Neural-network predictions (not first-principles results).

When a film of TiAl(101) on BeO(10−10) is calculated with ML-r²SCAN+rVV10 with HSE06 band edges, the electron Schottky barrier is 4.84 eV.

When a film of Au(001) on Sr-ended SrHfO3(010) is calculated with ML-r²SCAN+rVV10 with HSE06 band edges, the electron Schottky barrier is 3.40 eV.

When an emplectite BiCuS2(001)/rhombohedral LaCuO3(01-12) stack is calculated with ML-r²SCAN+rVV10 (remark: this method failed a lab check), the interfacial work of separation is 1.62 J m⁻².

We ran ML-DFT-r2SCAN on a SrVO3/AlN(000-1) Schottky contact and found that its areal energy density of the interface is -1.91 J m⁻².

We ran ML-r²SCAN+rVV10 on monoclinic La4AsTe3 (C2/m) and found that its free-carrier plasma frequency is 3.64 eV.

We ran ML-DFT-r2SCAN on Mg3Cu2Zn (P4/mmm) and found that its B0 is 69 GPa.

We ran ML-DFT-r2SCAN on monoclinic Li8Ga7AsO16(1 2 0) surface (C2/m) and found that its IP is 4.86 eV.

We ran ML-r²SCAN with HSE06 band edges on a rubidium vacancy (V_Rb) in triclinic RbLiS2O7 (P-1) (at the allowed chemical potentials that minimize its formation energy) (remark: further charges may be stable) and found that its defect formation energy E^f for a mid-gap Fermi level is -0.80 eV.

We ran ML-DFT-r2SCAN on orthorhombic HoAlSc4 (Cmmm) and found that its resistivity ρ at 300 K is 77 uOhm cm.

We ran ML-r²SCAN+rVV10 on orthorhombic Cu3In20SrSe32 (Fmm2) and found that its B0 is 33.1 GPa.

When an interstitial gallium atom (Ga_i) in α-BiTaO4 is calculated with an ML model of the study of a defect (r²SCAN, against HSE06's band edges) (remark: further charges may be stable), the ΔEf of the defect at midgap under optimal growth conditions for its formation is 0.57 eV.

We ran ML-DFT-r2SCAN on Co3Os/a-Al2O3 (remark: a learned potential made the glass; this method failed a lab check) and found that its Φm,eff is 4.46 eV.

When a film of Fe(110) on BaWO4(101) is calculated with ML-r²SCAN+rVV10 (remark: this method failed a lab check), the interfacial work of separation is 0.66 J m⁻².

We ran ML-DFT-r2SCAN on orthorhombic Pd3SnTe (Pmmn) and found that its resistivity ρ at 300 K is 31.8 uOhm cm.

When a stack with a mixed oxide of gallium (75%) and beryllium (25%) between amorphous SiO2 and amorphous HfO2 is calculated with ML-DFT-r2SCAN (remark: a learned potential made the glass; this method failed a lab check; the HfO2 is largely crystalline), the Vt shift is 0.131 V.

When orthorhombic Sc4Si3Te (Cmcm) is calculated with ML-DFT-r2SCAN, the shear elastic modulus is 59 GPa.